| formula | symmetry | functional | remark | result |
|---|---|---|---|---|
| monoclinic Ho1 Na1 O6 Zr2 | C2/m, #12 | ML-r2SCAN+rVV10 | 4f levels left out | predicted band-gap energy 4.57 eV |
| a-Bi<sub>0.51</sub>Ta<sub>0.44</sub>Al<sub>0.05</sub>O<sub>1.94</sub> | - | ML-r2SCAN+rVV10 | a learned potential made the glass | density 8.16 g/cm^3 |
| TlVTeO6 | Cc | ML-r2SCAN+U+rVV10 | - | predicted band-gap energy 2.17 eV |
| orthorhombic Br4 H2 S1 Zn4 | Cmc2<sub>1</sub>, #36 | ML-HSE06 | - | predicted band-gap energy 4.42 eV |
| NiMnSb(111) contact to BaSi<sub>2</sub>O<sub>5</sub>(100) | - | ML-r2SCAN+rVV10 with HSE06 band edges | this method failed a lab check | electron barrier height 1.81 eV |
| monoclinic Al2 N3 Nb1 O3 Ti1 (10-1) surface | P2<sub>1</sub>, #4 | ML-r2SCAN | - | surface energy γ 1.67 J m⁻² |
| AuPt/a-HfSiO<sub>4</sub> stack | - | ML-r2SCAN | a learned potential made the glass | unrelaxed work of adhesion 0.47 J m⁻² |
| crystalline ScVN2 on amorphous Al2O3 with 7 O/nm² between them | - | ML-r2SCAN | a learned potential made the glass | unrelaxed work of adhesion 3.19 J m⁻² |